In place of calculations or measurements, all entries below give a machine-learned model's estimate of what the named method would yield. Some random noise has been added.

We report the ML-estimated HSE06 trapping energy (energy released when the neutral cluster binds one more neutral interstitial) for the defect in germanium made by adding Zr at an interstitial site to a cluster of three Ga substituted next to a vacancy as about 2.50 eV.
ML-estimated HSE06 predicts the sequential binding energy (energy with which the preformed neutral cluster holds one further neutral interstitial) for the N2V cluster in Si (Fd-3m) after capturing a single Pt interstitial to be 2.94 eV.
For the Pd_i defect and one N atom in an interstitial position on neighbouring sites in α-quartz SiO2, we find the ML-estimated HSE06 complex binding energy (sum of the two neutral formation energies minus that of the neutral pair) to be 4.51 eV.
The segregation energy (dopant energy at the best interface site minus that inside the semiconductor) for one Zr atom in an interstitial position at the interface of Si(110) with an overlayer of NbGe2 (remark: an idealized interface), according to ML-estimated r2SCAN, is about -2.95 eV.
For baddeleyite-type HfO2(111) covered first with O impurities at 1.2e15 cm⁻² and then with Ir(111) (remark: not checked against measurements), the ML-estimated r2SCAN relaxed work of separation is about 0.3 J/m².
The entry for Sb on the Si sublattice at the Si(110) face beneath a layer of Hf5Ge3 (remark: an idealized interface) records the ML-estimated r2SCAN interface segregation energy (lowest-energy interface site minus semiconductor bulk site) as -1.36 eV.
Entry for Cu(001) on rock salt-type TaN(001) with 4.2 O atoms per square nanometre where the two meet (remark: this method has passed no lab check, and failed one on pairs that react): ML-estimated r2SCAN+rVV10 relaxed work of separation = 1.74 J/m2.
Modelling Ti at a site normally held by La with Mo substituting for La as its nearest neighbour in hexagonal La2O3 with ML-estimated HSE06, one finds that the neutral-pair binding energy (positive when the pair is more stable than its separate neutral parts) is 0.4 eV.
When an interstitial Cl atom sitting between the Sc5Si3 film and the Si(111) surface (remark: an idealized interface) is treated with ML-estimated r2SCAN, the energy of segregation (dopant at the optimal interface site minus dopant in the semiconductor) is -5.82 eV.
For Se at a site normally held by Si at the junction of CaPb3 (relaxed from COD 5910096) and Si(001) (remark: an idealized interface), we find the ML-estimated r2SCAN interface segregation energy to be about -1.9 eV.
The bulk-to-interface transfer energy (dopant energy at the best interface site minus that in the semiconductor) for an interface between TiCu2Al (relaxed from COD 1541231) and Si(110) containing the Na interstitial (remark: an idealized interface), according to ML-estimated r2SCAN, is -1.8 eV.
Within ML-estimated r2SCAN, the segregation energy for CoSi2 on Si(110) with one Ag atom in an interstitial position at the interface (remark: an idealized interface) comes to about -1.5 eV.
Next is Ni substituting for Si next to B at a site normally held by Si in SiGe (F-43m), where ML-estimated HSE06 puts the pair dissociation energy (energy needed to split the neutral pair into isolated neutral defects) at 0.0 eV.
With ML-estimated r2SCAN+rVV10, the relaxed work of separation (impurity left on the energetically preferred surface) for NiAl(110) deposited over 2.6 atoms/nm² of Zr on WB(112) (α-MoB structure) (remark: this method has passed no lab check, and failed one on pairs that react) is about 2.2 J/m².
